Estimates, from a fitted model

Columns: ML-estimated shear modulus [gigapascals]; ML-estimated Debye temperature θ_D [K]; ML-estimated formation energy [eV/atom]
Co₄MnPB₂ (I4/mcm, #140): 100, 500, -0.40
MoC: 240, 760, -0.19
CrCoAs: 67, 360, -0.28
RbCl₀.₉Br₀.₁ (Fm-3m, #225): 7.5, 160, -2.2
iodine trifluoride: 9, 170, -1.3
Rb₀.₉₅Ba₀.₀₅: 0.9, 57, -0.01
Mg₀.₃Sr₀.₇Br₂ (Fm-3m, #225): 11, 180, -2.3
Rb₃TbF₆: 14, 230, -3.5
GdNiPb₂: 28, 180, -0.44
Sr₃Ag₄Se₂S₃: 26, 230, -1.2
Li₃CaDy₅Al₂O₁₃: 79, 480, -3.4
Ge₂Cu (I4/mcm, #140): 39, 320, 0.02
ScB₀.₆₇Rh₃C₀.₃₃ (Pm-3m, #221): 90, 400, -0.72
Ti3AlN: 90, 550, -1.0
Ba₃Mn₂Te₃O₁₁: 26, 270, -2.1
Fe₀.₉Ni₀.₁: 68, 420, -0.01
Ge0.79Sn0.21: 40, 310, 0.02
Sb₀.₇As₁.₃: 29, 250, -0.05
Sc₆SiNiC₄: 100, 620, -0.8
RhTaSe₄: 25, 200, -0.70
Hf₃Si₀.₅₃Ge₀.₄₇C₂ (P6₃/mmc, #194): 130, 440, -1.0
Mo₅Nd₃O₁₂: 57, 400, -2.6
Nd₄EuN₃O₁₅: 34, 340, -2.3
Br₂CdCs₂I₂: 5.1, 99, -1.6
BrCl₅: 4.1, 140, -0.14
NdAl₀.₁In₀.₉O₃: 67, 420, -2.9
Tm₂Al₂ZnMoO₁₀: 67, 470, -3.1
Zr3SiC2: 120, 600, -1.0
TiCo₂GeWO₈: 65, 460, -2.1
Nb2PtSe: 51, 240, -0.64
MgCoNi₂Sb₂: 55, 320, -0.32
SrNd₂In₂O₇: 67, 420, -2.9